Machine-learning estimates, not calculations

Formula, Symmetry, Case, Method, Remark, Result
zircon-type HfSiO4, -, nearest-neighbour configuration of one Sc atom in place of a host Si atom and N at a site normally held by O, ML-HSE06, shallow levels aren't counted, +2/+1 ionization level above the VBM 1.55 eV
rhombohedral LaAlO3, -, Ti on the Al site beside Sr in place of one La atom, estimated HSE06, shallow levels aren't counted, "0/-1 level, VBM-referenced 4.19 eV"
orthorhombic Si2N2O, -, interstitial Cl adjacent to one B atom in place of a host Si atom, surrogate HSE06, shallow levels aren't counted, "+1/0 level, VBM-referenced 0.39 eV"
"zircon, ZrSiO4", -, nearest-neighbour configuration of Cl on the O sublattice and one Zn atom in place of a host Si atom, ML-predicted HSE06, shallow levels aren't counted, transition level above valence band (+2/+1) 0.41 eV
diamond-cubic Ge, -, nearest-neighbour configuration of Te substituting for Ge and a single S atom replacing Ge, ML-HSE06, shallow levels aren't counted, location of ε(+2/0) above the valence band edge 0.65 eV
wurtzite ZnO, P63mc, N_O-Te_O complex, ML-estimated HSE06, shallow levels aren't counted, transition level above valence band (+2/+1) 0.48 eV
cubic Sc2O3, -, Zr_Sc-Cl_i complex, ML-HSE06, shallow levels aren't counted, +3/+2 level relative to the VBM 0.12 eV
silicon, -, P_Si-Si_i complex, ML-estimated HSE06, shallow levels aren't counted, thermodynamic 0/-1 level above the valence band 0.83 eV